To the reader: each result here is what a machine-learned model estimates the named functional would give, not a calculation or measurement. Some random noise has been added.

Our estimated DFT-HSE06 estimate of the incremental binding energy (separate cluster and interstitial minus the combined complex, all neutral) for a single hydrogen interstitial held at a monovacancy with two Ga substituted in its first shell in Ge is about 2.07 eV.
The table lists the estimated DFT-HSE06 Eb (neutral defects, positive means attraction) for a chromium interstitial defect neighboring iron incorporated on the indium sublattice in CuAu-type InGaAs₂ (alloy with ordered site occupancy) as about 1.6 eV.
System: an extra ruthenium atom between lattice sites held at a vacancy whose nearest neighbours include two Be in Si; functional: estimated DFT-HSE06; interstitial binding energy (relative to the existing neutral cluster and a distant neutral interstitial, positive if bound): 2.9 eV.
If you need the relaxed separation work (lower of the values for leaving the impurity on the film or on the substrate) for Ir(001) in contact with Ta₂O₅(110) across an interface containing 13.6 oxygen atoms per square nanometre (remark: not checked against measurements), estimated DFT-r2SCAN gives about 0.0 J/m^2.
System: a complex of a Mo interstitial and an Ag interstitial (Moᵢ–Agᵢ) in ceria (CeO₂); functional: estimated DFT-HSE06; pairing energy (positive means attraction) for neutral defects: 0.8 eV.
As for La₂O₃(0001) covered first with an amount of oxygen equivalent to 0.67 ML and then with Ir(111) (remark: not checked against measurements), the relaxed work of adhesion with estimated DFT-r2SCAN comes out at 1.1 J/m^2.
If you need the interfacial work of separation for the NiAl(110)/TiC(110) junction incorporating hydrogen at a dose of 5.0e14 cm^-2 (remark: not checked against measurements), estimated DFT-r2SCAN gives 2.5 J/m^2.
Entry for the Bi(0001)/NiSi₂(110) stack with an amount of nitrogen equivalent to 2.29 ML between the layers (remark: this method has passed no lab check, and failed one on pairs that react): estimated r2SCAN+rVV10 interfacial work of separation = 0.7 J/m^2.
For the Al_i defect at the Be₅Au/Si(100) interface (remark: an idealized interface), the best-site segregation energy (interface minus semiconductor interior) at the estimated DFT-r2SCAN level of theory is -2.9 eV.
In estimated DFT-r2SCAN, the relaxed work of separation associated with Al₃Sc(111) in contact with WSi₂(001) across an interface containing carbon at 1/4 monolayer coverage (remark: not checked against measurements) is about 1.96 J/m^2.
According to estimated DFT-HSE06, the Eb (neutral pair from neutral constituents, energy released on pairing) for a defect pair of a Pt dopant on a Si site and a Ta interstitial (Pt_Si–Ta_i) in zincblende SiGe (an ordered alloy) equals 2.0 eV.
In this work, the segregation energy (best interface site versus semiconductor bulk, negative values favour pile-up) for a single tantalum interstitial at the buried interface of ErAu (relaxed from COD 1510124)-covered Si(111) (remark: an idealized interface) at the estimated DFT-r2SCAN level is -1.76 eV.
The predicted energy of segregation (dopant at the optimal interface site minus dopant in the semiconductor) for a single hafnium interstitial placed at the Au-on-Si(111) interface (remark: an idealized interface), using estimated DFT-r2SCAN, is -3.1 eV.
Density functional theory with estimated DFT-HSE06 puts the pair binding energy for neutral defects (> 0 is attractive) for a Br–B defect pair (Br_Si–B_i) in diamond cubic silicon (Fd-3m) at 3.3 eV.
Method: estimated DFT-HSE06; property: E_bind (positive = bound) for neutral defects; structure: the Zn interstitial neighboring the O interstitial in Ge; value: about 0.90 eV.
What does estimated DFT-HSE06 give for the pairing energy (neutral pair from neutral constituents, positive if bound) of the complex formed by the Mn interstitial and the O interstitial in zinc-blende SiGe (F4̄3m, no. 216, ordered alloy structure)? about 0.3 eV.
Estimated DFT-r2SCAN work of separation after relaxation for a film of Ta(110) on Ti₂N(111) with oxygen at 3/4 monolayer coverage at the interface (remark: not checked against measurements): 2.0 J/m^2.
Evaluating the pairing energy (neutral defects, positive = bound) for the Ge-Sr pair (Ge_Si–Sr_Si) in Si with estimated DFT-HSE06 gives -0.2 eV.
